# Neural-network predictions for real and hypothetical materials (not calculations)

At the ML-r2SCAN meta-GGA level, RePtGe₂ in Pmc2₁ shows a volume-normalized absorption cross section of a small nanosphere in water (400–700 nm) of 9.6 μm²/μm³.
According to ML-r2SCAN meta-GGA, ScCr₅Al₄ in P4/mmm has a volume-normalized absorption cross section of a small nanosphere in water (400–700 nm) of 11.9 μm²/μm³.
According to ML-r2SCAN meta-GGA, V₁₂Mn₃Co in Pmmm has a volume-normalized absorption cross section of a small nanosphere in water (400–700 nm) of 9.9 μm²/μm³.
According to ML-r2SCAN meta-GGA, B₃Co in Pm3̄n has a volume-normalized absorption cross section of a small nanosphere in water (400–700 nm) of 15.8 μm²/μm³.
At the ML-r2SCAN meta-GGA level, Ir₉MoAl₂ in P4/mmm shows a volume-normalized absorption cross section of a small nanosphere in water (400–700 nm) of 7.40 μm²/μm³.
According to ML-r2SCAN meta-GGA, LaInGa in P4/mbm has a volume-normalized absorption cross section of a small nanosphere in water (400–700 nm) of 15.0 μm²/μm³.
According to ML-r2SCAN meta-GGA, MgAuPd₄ in F4̄3m has a volume-normalized absorption cross section of a small nanosphere in water (400–700 nm) of 19.5 μm²/μm³.
At the ML-r2SCAN meta-GGA level, YCoPb in P6₃mc shows a volume-normalized absorption cross section of a small nanosphere in water (400–700 nm) of 13.0 μm²/μm³.
According to ML-r²SCAN+rVV10, Ca₃Mn₂V₃B₆ in I4/mmm has a volume-normalized absorption cross section of a small nanosphere in water (400–700 nm) of 16.8 μm²/μm³.
At the ML-r2SCAN meta-GGA level, La₄SmMgAl₄Cu₄Sn₂ in P4/mmm shows a volume-normalized absorption cross section of a small nanosphere in water (400–700 nm) of 16.2 μm²/μm³.
According to ML-r2SCAN meta-GGA, Ta₄Al in Fmmm has a volume-normalized absorption cross section of a small nanosphere in water (400–700 nm) of 13.4 μm²/μm³.
According to ML-r2SCAN meta-GGA, PdPtIn₂ in P3̄m1 has a volume-normalized absorption cross section of a small nanosphere in water (400–700 nm) of 23.9 μm²/μm³.
According to ML-r2SCAN meta-GGA, SrCuZn₂Ga in Imm2 has a volume-normalized absorption cross section of a small nanosphere in water (400–700 nm) of 21.9 μm²/μm³.
At the ML-r2SCAN meta-GGA level, Cu6RhPt in P31m shows a volume-normalized absorption cross section of a small nanosphere in water (400–700 nm) of 16.7 μm²/μm³.
At the ML-r2SCAN meta-GGA level, Yb3PtTe in Cmcm shows a volume-normalized absorption cross section of a small nanosphere in water (400–700 nm) of 18.7 μm²/μm³.
According to ML-r2SCAN meta-GGA, Mg₇AlZn₂₄Ag₁₆ in C2/m has a volume-normalized absorption cross section of a small nanosphere in water (400–700 nm) of 9.5 μm²/μm³.